Approximate values from a learned model for known or invented materials.

SiB2Te2O3 [P-1], B and Si on each other's sites, charge: 0 / ML-r2SCAN meta-GGA / formation energy of a pair of neighbouring anti-site defects: 2.0 eV
InP/InP0.375As0.625 heterojunction on InP(110) / ML-HSE06+SOC (remark: this method failed a lab check) / VBO (InP − InAs0.625P0.375): -0.4 eV
GaSiTe3 [P-31m] / ML-r²SCAN+rVV10 / predicted E_g: 0.2 eV
Ge2 In1 La4 Rb1 Sb2(001) surface [Pmm2, #25] / ML-r²SCAN+rVV10 / γ_surf: 0.2 J/m^2